trigonal ScHfNbO6 (P-31c, no. 163) / ML-r2SCAN + spin-orbit coupling / linear spin-splitting coefficient of the conduction band 0.0000 eV Å
triclinic MgHf6N (P-1, no. 2) / ML-r2SCAN meta-GGA / root-mean-square Fermi velocity 2.45 ×10⁵ m/s
Y8Si3SeO4 (R-3m) / ML-r2SCAN meta-GGA / density of states at the Fermi energy 0.271 per eV per atom
tetragonal CuSi7NiIr4 (I4/mmm, no. 139) / ML-r2SCAN meta-GGA / universal elastic anisotropy (AU) 0.47
triclinic InPS4 (P-1, no. 2), at T = 300 K / ML-r2SCAN+rVV10 / 100 × τ_4ph⁻¹/τ_total⁻¹ for heat-carrying modes 11.6
rhombohedral Ba3GdIrO6 (R-3c, no. 167) / ML-r2SCAN meta-GGA / isochoric specific heat capacity (298 K) 0.271 J/(g K)
Zn2Fe3CrSe8 (P1) / ML-r2SCAN+U shifted to the HSE06 gap / constringence 5.82
tetragonal Sc2TiPd4Sb4 (I-42m, no. 121) / ML-HSE06 hybrid DFT / predicted Eg (with SOC) 0.51 eV
NbW6Mg (Cmmm) / ML-r2SCAN meta-GGA / ρλ product along the best axis 10.4 ×10⁻¹⁶ Ω m²
orthorhombic TbC6N9 (Cmcm, no. 63) / ML-r2SCAN shifted to the HSE06 gap / theoretical maximum power conversion efficiency of a 0.5 μm thick solar cell from direct absorption 0.0 %
cubic CaTe2 (Pa-3, no. 205) / ML-GW (G0W0 from r2SCAN) / predicted Eg (with SOC) 2.76 eV
monoclinic AgGePRuPt8 (C2/m, no. 12) / ML-r2SCAN meta-GGA / Poisson's ratio 0.379
monoclinic Zr5TiN6 (C2/m, no. 12), (001) face / ML-r2SCAN meta-GGA / mean in-plane tensile surface stress 0.86 N/m
C10I10Br2O2 (Cc) / ML-r2SCAN+rVV10 / longitudinal sound velocity vL 2.07 km/s
monoclinic Zr3COS (Pm, no. 6) / ML-r2SCAN meta-GGA / R at λ = 633 nm 58.1 %
monoclinic Cr4Br3ClO4 (P2, no. 3) / ML-HSE06 hybrid DFT / n_max − n_min 0.300
KRb3MgBiAs (P21) / ML-r2SCAN + spin-orbit coupling / valence-band spin-splitting strength αv 0.1853 eV Å
monoclinic Ni2P5O15 (P2/c, no. 13) / ML-r2SCAN+U / phonon contribution to the Helmholtz free energy (T = 1000 K) -148 meV/atom
Zn3Au (P63/mmc) / ML-r2SCAN meta-GGA / ratio of bulk to shear moduli (K/G) 2.93
KClO3 (R3) / ML-r2SCAN meta-GGA / me* (∥ ab) 2.64 m₀
C16H26Cl2N2O16 (P-1) / ML-r2SCAN+rVV10 / theoretical density 1.69 g/cm^3
cubic Cs2RbTlF6 (Fm-3m, no. 225) / ML-r2SCAN shifted to the HSE06 gap / constringence 64
P6_3/mmc Ti (0001)/Fm-3m VH2 (110) interface / ML-r2SCAN+rVV10 / work function of the film minus that of the substrate 0.83 eV
orthorhombic CaGa2Se2S2 (Cccm, no. 66) / ML-r2SCAN+rVV10 shifted to the HSE06 gap / nc(589 nm) 2.50